Surrogate-model predictions

ML-estimated r2SCAN+rVV10 run on cubic ThSe(100) on top of trigonal Ta₂C(10-10) finished: work of separation = 3.3 J m⁻²
ML-estimated r2SCAN+rVV10 run on tetragonal Ca₄Sb₂O(001) on top of cubic BaSe(100) finished: work of separation = 1 J m⁻²
ML-estimated r2SCAN+rVV10 run on tetragonal TaO₂(100) on top of cubic Cu(100) finished: work of separation = 0.8 J m⁻²
ML-estimated r2SCAN+rVV10 run on hexagonal PtSn(10-10) on top of hexagonal NbB₂(10-11) finished: work of separation = 1.8 J m⁻²
ML-estimated r2SCAN+rVV10 run on Pm-3n Nb3Au(110) on P-43m Cu3NbS4(100) (remark: this method failed a lab check: work of separation) finished: work of separation = 2.7 J m⁻²
ML-estimated r2SCAN+rVV10 run on cubic VIr₃(100) on top of tetragonal HfO₂(100) (remark: this method failed a lab check: work of separation) finished: work of separation = 2.4 J m⁻²
ML-estimated r2SCAN+rVV10 run on W(110) [Im-3m] on top of hexagonal NbN(10-10) finished: work of separation = 3.7 J m⁻²
ML-estimated r2SCAN+rVV10 run on rhombohedral Ni₃C(10-14) on top of hexagonal Ta₂AlC(0001) finished: work of separation = 5.2 J m⁻²